Estimated by a model fitted to DFT

{"formula": "trigonal IrGe4(10-10)/orthorhombic NiSi(011) junction", "xc": "estimated r²SCAN+rVV10", "work of separation [J/m²]": 2.3}
{"formula": "tetragonal Mn2Au(001)/cubic Cu3Au(100) junction", "xc": "estimated r²SCAN+rVV10", "work of separation [J/m²]": 2.8}
{"formula": "orthorhombic PtGe2(110)/hexagonal close-packed Lu(10-10) junction", "xc": "estimated r²SCAN+rVV10", "work of separation [J/m²]": 3.4}
{"formula": "tetragonal Y2BiO2(103)/cubic TaN(100) junction", "xc": "estimated r²SCAN+rVV10", "work of separation [J/m²]": 1.6}
{"formula": "orthorhombic KAuO2(011)/rhombohedral CuRhO2(10-14) junction", "xc": "estimated r²SCAN+rVV10", "work of separation [J/m²]": 1.1}
{"formula": "cubic ScPt3(100)/rhombohedral NaYS2(10-14) junction", "xc": "estimated r²SCAN+rVV10", "remark": "this method failed a lab check: work of separation", "work of separation [J/m²]": 1.6}
{"formula": "cubic CsF(100)/tetragonal Ga2Te5(121) junction", "xc": "estimated r²SCAN+rVV10", "work of separation [J/m²]": 0.2}
{"formula": "Pbcn W2C(101) on P-3m1 Mg3Nb6O11(0001)", "xc": "estimated r²SCAN+rVV10", "remark": "this method failed a lab check: work of separation", "work of separation [J/m²]": 2.1}
{"formula": "cubic Nb3Ge(100)/cubic HfRu(100) junction", "xc": "estimated r²SCAN+rVV10", "work of separation [J/m²]": 5.1}
{"formula": "cubic Fe(110)/monoclinic Nb6C5(11-1) junction", "xc": "estimated r²SCAN+rVV10", "work of separation [J/m²]": 3.7}
{"formula": "hexagonal Pt2B(0001)/hexagonal YCu5(10-10) junction", "xc": "estimated r²SCAN+rVV10", "work of separation [J/m²]": 4}
{"formula": "monoclinic Hf2Te(001)/rhombohedral UO2F2(0001) junction", "xc": "estimated r²SCAN+rVV10", "remark": "this method failed a lab check: work of separation", "work of separation [J/m²]": 1.1}
{"formula": "B2 YbIn(111)/orthorhombic Cu3Sn(100) junction", "xc": "estimated r²SCAN+rVV10", "work of separation [J/m²]": 2.1}
{"formula": "cubic CoAl(110)/cubic YNiBi(110) junction", "xc": "estimated r²SCAN+rVV10", "remark": "this method failed a lab check: work of separation", "work of separation [J/m²]": 2.4}
{"formula": "NiAl(110) bonded to Ni2B(101)", "xc": "estimated r²SCAN+rVV10", "remark": "this method has passed no lab check, and failed one on pairs that react", "work of separation [J/m²]": 4}
{"formula": "P4/mmm CoPt(100) on P6/mmm LaGa2(0001)", "xc": "estimated r²SCAN+rVV10", "work of separation [J/m²]": 3.9}
{"formula": "hexagonal Hf2S(10-10)/cubic Si(111) junction", "xc": "estimated r²SCAN+rVV10", "remark": "this method failed a lab check: work of separation", "work of separation [J/m²]": 2.3}
{"formula": "P4/mmm MnPt(001) on C2/m As2Te3(100)", "xc": "estimated r²SCAN+rVV10", "remark": "this method failed a lab check: work of separation", "work of separation [J/m²]": 2.4}
{"formula": "face-centered cubic Al(100)/hexagonal TaSi2(10-11) junction", "xc": "estimated r²SCAN+rVV10", "work of separation [J/m²]": 2.7}
{"formula": "P42/mnm IrO2(101) on P-3m1 SrMg2As2(0001)", "xc": "estimated r²SCAN+rVV10", "remark": "this method failed a lab check: work of separation", "work of separation [J/m²]": 1.6}
{"formula": "Bi(0001) bonded to PtCoO2(01−12)", "xc": "estimated r²SCAN+rVV10", "remark": "this method has passed no lab check, and failed one on pairs that react", "work of separation [J/m²]": 0.9}
{"formula": "orthorhombic ScAlN2(110) [wurtzite (10-10)]/tetragonal TmOI(001) junction", "xc": "estimated r²SCAN+rVV10", "work of separation [J/m²]": 0.4}
{"formula": "orthorhombic ZrTe5(010)/cubic Ge(111) junction", "xc": "estimated r²SCAN+rVV10", "remark": "this method failed a lab check: work of separation", "work of separation [J/m²]": 0.6}
{"formula": "cubic CoSi(111)/cubic BP(111)B junction", "xc": "estimated r²SCAN+rVV10", "remark": "this method failed a lab check: work of separation", "work of separation [J/m²]": 3.3}